All values below are estimates from a machine-learned model of what the named method would give, not calculations or measurements. Some random noise has been added.

Within the ML-estimated hybrid DFT (HSE06) approximation, the sequential binding energy (energy with which the preformed neutral cluster holds one further neutral interstitial) for one Na atom in an interstitial position bound to the vacancy-centred B2V cluster in diamond-cubic germanium takes the value about 2.7 eV.
System: a P–Na defect pair (P_O–Na_i) in cubic scandia (Ia-3); functional: ML-estimated hybrid DFT (HSE06); binding energy (positive if they attract) (between neutral defects): about 2.9 eV.
Within the ML-estimated r2SCAN+rVV10 approximation, the impurity-modified work of separation for the Mo(110)/Sc<sub>2</sub>O<sub>3</sub>(110) (bixbyite type) stack with a sheet density of 1.3e15 S atoms per cm² between the layers (remark: this method failed a lab check: a work of adhesion's change between two substrates) takes the value 0.5 J m⁻².
For the vacancy-chlorine pair (Vac<sub>O</sub>–Cl<sub>i</sub>) in fluorite CeO<sub>2</sub>, ML-estimated hybrid DFT (HSE06) gives the complex binding energy (positive if bound) for neutral pair from neutral constituents as 5.1 eV.
In the ML-estimated hybrid DFT (HSE06) description of a complex of a barium-for-aluminum substitution and hydrogen at an interstitial site in zinc-blende aluminum arsenide (F-43m, No. 216), the binding energy (positive if they attract) (between neutral defects) is 2.78 eV.
For the relaxed work of separation for an overlayer of Os(0001) on CaF<sub>2</sub>(111) (fluorite type) with Cl impurities at 7.9e14 cm⁻² at the buried interface (remark: not checked against measurements), the ML-estimated DFT (r2SCAN) value is 0.0 J m⁻².
ML-estimated hybrid DFT (HSE06) | the complex formed when the Li interstitial joins a complex of one vacancy and three In on adjoining lattice sites in diamond cubic Si (Fd-3m) | sequential binding energy (energy with which the preformed neutral cluster holds one further neutral interstitial) | about 0.85 eV
The table lists the ML-estimated DFT (r2SCAN) segregation energy per atom (most stable interface position minus a position inside the semiconductor) for the Mn_i defect placed at the YGe-on-SiGe(100) interface (remark: an idealized interface) as -1.9 eV.
The ML-estimated hybrid DFT (HSE06) functional places the E_bind for neutral defects (energy cost of separating the pair) for a substitutional La impurity at the Ge site neighboring a substitutional Y impurity at the Si site in zincblende Si0.5Ge0.5 (atomically ordered alloy) at 2.09 eV.
We consider a complex of magnesium at a substitutional site and a nitrogen interstitial defect in diamond-cubic Ge, for which the ML-estimated hybrid DFT (HSE06) complex binding energy (neutral pair from neutral constituents, positive if bound) is 1.89 eV.
